ML-r²SCAN with HSE06 band edges gives Mo on Hf's site in HfMo2O8 (C2/c) (remark: further charges may be stable) a transition level ε(1+/0) measured from the VBM of 2.93 eV.